# Predictions of a model fitted to DFT for real and hypothetical materials (not calculations)

CdMgGe₂As₄ (space group I4̄, no. 82), Mn on the As site (Mn_{As}) by ML-HSE (remark: further charges may be stable) -> transition level above valence band (0/-1) 0.4 eV